Predictions of a model fitted to DFT for materials that may not exist (not simulated directly).

1. Be4TiN4 (No. 13), Be_N: ML-HSE (remark: further charges may be stable) (0/−1) acceptor level above the valence band 2.38 eV
2. C16H11NO3 (No. 2), C_i: ML-r2SCAN with HSE06 band edges (remark: further charges may be stable) (0/−1) acceptor level above the valence band 2.50 eV
3. La3YO6 (No. 148), N_O: ML-HSE (remark: further charges may be stable) (0/−1) acceptor level above the valence band 2.28 eV
4. Au2Se3 (Fdd2), S on Se's site: ML-HSE (remark: further charges may be stable) (0/−1) acceptor level above the valence band 1.27 eV
5. YCuSc4S8 (No. 160), Y_Cu: ML-HSE (remark: further charges may be stable) (0/−1) acceptor level above the valence band 2.34 eV
6. Zr2WO4(PO4)2 (Pbcn), Al on Zr's site: ML-HSE (remark: further charges may be stable) (0/−1) acceptor level above the valence band 1.02 eV
7. Ga4GeS4 (No. 205), Ge_S: ML-r2SCAN+rVV10 with HSE06 band edges (remark: further charges may be stable) (0/−1) acceptor level above the valence band 1.38 eV
8. Sr3AlP3 (No. 64), Ni_Al: ML-r2SCAN+rVV10 with HSE06 band edges (remark: further charges may be stable) (0/−1) acceptor level above the valence band 0.88 eV
9. KNaTe (Pnma), Sb on Te's site: ML-r2SCAN+rVV10 with HSE06 band edges (remark: further charges may be stable) (0/−1) acceptor level above the valence band 1.43 eV
10. KAgSc2O4 (P-3m1), K vacancy: ML-HSE (remark: further charges may be stable) (0/−1) acceptor level above the valence band 0.26 eV
11. Mg3WN4 (No. 31), V_N: ML-HSE (remark: further charges may be stable) (0/−1) acceptor level above the valence band 3.86 eV
12. InAl2P3 (Cc), interstitial P: ML-HSE (remark: further charges may be stable) (0/−1) acceptor level above the valence band 1.34 eV
13. CaSnS3 (No. 62), Sb_Sn: ML-HSE (remark: further charges may be stable) (0/−1) acceptor level above the valence band 1.21 eV
14. GaAl2Sb3 (No. 9), Fe_Ga: ML-DD-RSH-CAM (remark: further charges may be stable) (0/−1) acceptor level above the valence band 0.31 eV
15. Si3P4 (No. 215), As_Si: ML-DD-RSH-CAM (remark: further charges may be stable) (0/−1) acceptor level above the valence band 1.12 eV
16. SrIn2SnP4 (No. 121), V_P: ML-HSE (remark: further charges may be stable) (0/−1) acceptor level above the valence band 0.87 eV
17. CaMgP2O7 (No. 2), F_O: ML-r2SCAN with HSE06 band edges (remark: further charges may be stable) (0/−1) acceptor level above the valence band 4.66 eV
18. MgGeO3 (No. 15), Cr_Ge: ML-r2SCAN with HSE06 band edges (remark: further charges may be stable) (0/−1) acceptor level above the valence band 3.84 eV
19. CdMgSe2 (No. 8), V_Cd: ML-HSE (remark: further charges may be stable) (0/−1) acceptor level above the valence band 1.05 eV
20. Ca2Ge3O8 (C2/m), Co on Ge's site: ML-r2SCAN with HSE06 band edges (remark: further charges may be stable) (0/−1) acceptor level above the valence band 2.53 eV
21. CuSCN (R3m), F on S's site: ML-HSE (remark: further charges may be stable) (0/−1) acceptor level above the valence band 0.99 eV
22. AgCdAlTe3 (No. 8), Li_Cd: ML-r2SCAN+rVV10 with HSE06 band edges (remark: further charges may be stable) (0/−1) acceptor level above the valence band 0.06 eV
23. NaTlO (Pmmn), Tl vacancy: ML-HSE (remark: further charges may be stable) (0/−1) acceptor level above the valence band 0.18 eV
24. AlF3 (No. 167), Si_Al: ML-DD-RSH-CAM (remark: further charges may be stable) (0/−1) acceptor level above the valence band 9.34 eV